tetragonal ditantalum silicide (space group #140), (103) facet / ML-r2SCAN+rVV10 / vacuum work function: 4.25 eV